ML estimates for materials that may not exist

Cr2B (space group P4/nmm, No. 129) was studied in ML-r2SCAN (remark: without LO-TO splitting), where its highest phonon wavenumber at q = 0 (without LO–TO splitting) equals 693 cm⁻¹.
V4Ga2N (space group I41/amd, No. 141) was studied in ML-r2SCAN, where its intrinsic resistivity at 300 K equals 81 micro-ohm cm.